Calculated results with some random noise added

zinc-blende AlAs (F-43m), complex of a V_Al vacancy and an As vacancy by approximate HSE06 -> (0/-2) level measured from the valence band maximum 1.41 eV
Hf0.5Zr0.5O2 in hafnia's polar orthorhombic form, with Hf and Zr in alternate (001) planes, Sc at a site normally held by Hf next to La substituting for Zr by approximate HSE06 (remark: the host may rearrange around La_Zr–Sc_Hf(+1)) -> +1/0 thermodynamic level (from VBM) 0.67 eV
polar orthorhombic HfO2, N on O's site next to Si on Hf's site by approximate HSE06 (remark: some electrons of N_O–Si_Hf(-2) may be the host's own) -> E(-1/-2) − E_VBM 5.15 eV
wurtzite GaN, Fe on Ga's site next to interstitial N by approximate HSE06 -> energy of the 0/-1 transition above the valence band top 2.49 eV